Neural-network predictions for possibly hypothetical materials.

| formula | symmetry | system | functional | remark | donor level (+/0) above Ev [eV] |
|---|---|---|---|---|---|
| orthorhombic WLa2O6 | No. 31 | Ni substitutional on W (Ni_W) | ML-r²SCAN with HSE06 band edges | further charges may be stable | 1.18 |
| monoclinic SrP2O6 | No. 9 | Y substitutional on Sr (Y_Sr) | ML-r²SCAN with HSE06 band edges | further charges may be stable | 5.91 |
| monoclinic ordered Sr0.5Ca0.5Ti4O9 | No. 14 | Cl substitutional on O (Cl_O) | ML-r²SCAN with HSE06 band edges | further charges may be stable | 3.81 |
| monoclinic NiBiKTeO6 | No. 7 | H at an interstitial site (H_i) | ML-HSE06 | further charges may be stable | 3.05 |
| t-ZrO2 | - | F substitutional on O (F_O) | ML-r²SCAN with HSE06 band edges | further charges may be stable | 5.35 |
| monoclinic ordered Mg0.25Zn0.75Se | No. 4 | Se self-interstitial (Se_i) | ML-r²SCAN with HSE06 band edges | further charges may be stable | 0.41 |
| triclinic AlAu2P3S12 | No. 1 | P self-interstitial (P_i) | ML-HSE06 | further charges may be stable | 1.15 |
| bismuth(III) telluride | C2/m | substitutional Au impurity at the Te site | ML-r²SCAN+rVV10 with HSE06 band edges | further charges may be stable | 0.45 |
| monoclinic Ba2P2S6 | No. 14 | S vacancy (V_S) | ML-HSE06 | further charges may be stable | 0.71 |
| monoclinic ZnSiSbP | No. 14 | Ag substitutional on Zn (Ag_Zn) | ML-HSE06 | further charges may be stable | 0.01 |
| trigonal Pr2Al4O9 | No. 165 | Pr vacancy (V_Pr) | ML-r²SCAN with HSE06 band edges | further charges may be stable; 4f levels left out | 0.80 |
| rhombohedral TaNaO3 | No. 161 | O vacancy (V_O) | ML-HSE06 | further charges may be stable | 4.43 |
| cubic IrSbTe | No. 198 | I substitutional on Te (I_Te) | ML-DD-RSH-CAM | further charges may be stable | 1.16 |
| trigonal Hg2CaN2 | No. 164 | Hg self-interstitial (Hg_i) | ML-HSE06 | further charges may be stable | 0.61 |
| tetragonal chalcocite (Cu2S) | - | Mg substitutional on Cu (Mg_Cu) | ML-r²SCAN with HSE06 band edges | further charges may be stable | 1.74 |
| orthorhombic MoY2O6 | No. 19 | N substitutional on O (N_O) | ML-HSE06 | further charges may be stable | 2.06 |
| orthorhombic HgCs2SiS4 | No. 31 | S-on-Si antisite (S_Si) | ML-r²SCAN with HSE06 band edges | further charges may be stable | 0.96 |
| Li2Ga2TeMo3O16 | P1 | Si on Ga's site | ML-r²SCAN with HSE06 band edges | further charges may be stable | 3.34 |
| orthorhombic Zn2BaSi2O7 | No. 63 | O vacancy (V_O) | ML-DD-RSH-CAM | further charges may be stable | 3.92 |
| orthorhombic IrPSe | No. 61 | S substitutional on P (S_P) | ML-r²SCAN with HSE06 band edges | further charges may be stable | 1.78 |
| monoclinic P2S3 | No. 14 | P self-interstitial (P_i) | ML-HSE06 | further charges may be stable | 1.75 |
| cubic MgO2 | No. 205 | Cl substitutional on O (Cl_O) | ML-r²SCAN with HSE06 band edges | further charges may be stable | 2.05 |
| cubic KPF6 | No. 225 | F vacancy (V_F) | ML-DD-RSH-CAM | further charges may be stable | 7.99 |
| tetragonal CaSeO4 | No. 88 | Cl substitutional on O (Cl_O) | ML-r²SCAN with HSE06 band edges | further charges may be stable | 3.02 |
| K8ScCuSb2Se3 | P3m1 | interstitial Cu | ML-HSE06 | further charges may be stable | 1.36 |
| Rb2AgNbSe4 | Fddd | Se vacancy | ML-DD-RSH-CAM | further charges may be stable | 1.44 |
| cubic Hf2La2O7 | No. 227 | Zr substitutional on La (Zr_La) | ML-HSE06 | further charges may be stable | 4.91 |
| orthorhombic BaF2 | No. 62 | Y substitutional on Ba (Y_Ba) | ML-r²SCAN with HSE06 band edges | further charges may be stable | 8.31 |
| In3AlP4 | I-42m | P on In's site | ML-HSE06 | further charges may be stable | 1.25 |
| MgHg3S4 | P-43m | Hg on S's site | ML-HSE06 | further charges may be stable | 1.39 |
| tetragonal Mg2B24C | No. 118 | H at an interstitial site (H_i) | ML-DD-RSH-CAM | further charges may be stable | 2.45 |
| C12H9EuN2O8 | Cc | H vacancy | ML-HSE06 | further charges may be stable | 1.01 |